formula; symmetry; functional; highest phonon frequency [cm-1]
Sr₂FeO₃Cl; P4/nmm; ML-r²SCAN+U; 693
NaBaP3O6N3H3; C2/m; ML-r²SCAN; 3562